{"compound": "Cu2MgBa3S8", "space_group": "#166", "method": "ML-r2SCAN", "Debye temperature [K]": 286}
{"compound": "La9In2Ga", "space_group": "#123", "method": "ML-r2SCAN", "Debye temperature [K]": 185}
{"compound": "NiIr", "space_group": "#141", "method": "ML-r2SCAN", "Debye temperature [K]": 412}
{"compound": "Ag6PtF8", "space_group": "C2/c", "method": "ML-r2SCAN", "Debye temperature [K]": 159}
{"compound": "RhSbIn2", "space_group": "P63/mmc", "method": "ML-r2SCAN", "Debye temperature [K]": 222}
{"compound": "Li3Co3Ti6O16", "space_group": "#4", "method": "ML-r2SCAN", "Debye temperature [K]": 630}
{"compound": "Sc3Mg2La", "space_group": "#123", "method": "ML-r2SCAN", "Debye temperature [K]": 307}
{"compound": "MgCu4Ga", "space_group": "#216", "method": "ML-r2SCAN", "Debye temperature [K]": 318}
{"compound": "MnInGaF6", "space_group": "#149", "method": "ML-r2SCAN+U", "Debye temperature [K]": 209}
{"compound": "Mn2GaCrO6", "space_group": "P1", "method": "ML-r2SCAN+U", "Debye temperature [K]": 610}
{"compound": "RbEuSnF8", "space_group": "#12", "method": "ML-r2SCAN", "Debye temperature [K]": 270}
{"compound": "FeZnAl", "space_group": "Imma", "method": "ML-r2SCAN", "Debye temperature [K]": 471}
{"compound": "GdLuVGe4AsO16", "space_group": "#2", "method": "ML-r2SCAN", "Debye temperature [K]": 475}
{"compound": "La2Ir4ZnP3", "space_group": "#115", "method": "ML-r2SCAN", "Debye temperature [K]": 325}
{"compound": "LiFeP2O6F2", "space_group": "#9", "method": "ML-r2SCAN+U", "Debye temperature [K]": 503}
{"compound": "CuRh5Si6", "space_group": "#10", "method": "ML-r2SCAN", "Debye temperature [K]": 460}
{"compound": "Ba2ZnInS", "space_group": "#123", "method": "ML-r2SCAN+rVV10", "Debye temperature [K]": 192}
{"compound": "MgAl8VNi30", "space_group": "#123", "method": "ML-r2SCAN", "Debye temperature [K]": 549}
{"compound": "Gd4AgCd", "space_group": "#216", "method": "ML-r2SCAN", "Debye temperature [K]": 181}
{"compound": "FrYAgRuF13", "space_group": "P21/c", "method": "ML-r2SCAN", "Debye temperature [K]": 218}
{"compound": "Sc2Zn3Ge3Pd6Au2", "space_group": "P4mm", "method": "ML-r2SCAN", "Debye temperature [K]": 235}
{"compound": "NiCoRhO4", "space_group": "#221", "method": "ML-r2SCAN+U", "Debye temperature [K]": 448}
{"compound": "Nb2Mn3Sn", "space_group": "P63/mmc", "method": "ML-r2SCAN", "Debye temperature [K]": 415}
{"compound": "La6PtZn5", "space_group": "Cmmm", "method": "ML-r2SCAN", "Debye temperature [K]": 202}